β-Ga$_{1.25}$Al$_{0.75}$O$_{3}$/β-Ga$_{1.75}$In$_{0.25}$O$_{3}$, (−201) orientation, at the in-plane lattice constant of β-Al$_{1.25}$In$_{0.5}$Ga$_{0.25}$O$_{3}$ by an ML model of a dielectric-dependent hybrid + SOC (remark: this method failed a lab check) => valence band lineup (β-Al$_{0.75}$Ga$_{1.25}$O$_{3}$ measured from β-In$_{0.25}$Ga$_{1.75}$O$_{3}$) -0.20 eV